ML estimates for known or invented materials (not first-principles results):

[ML-r2SCAN with HSE06 band edges] La3Dy2Zr2NO14 in R-3m, nitrogen vacancy, at the allowed chemical potentials that minimize its formation energy (remark: further charges may be stable): formation energy (charge -1, Fermi level at VBM) = 5.51 eV
[ML-r2SCAN+rVV10 with HSE06 band edges] Ba4TeSe3 in P-43m, selenium vacancy, at the allowed chemical potentials that minimize its formation energy (remark: further charges may be stable): formation energy (charge -1, Fermi level at VBM) = 3.90 eV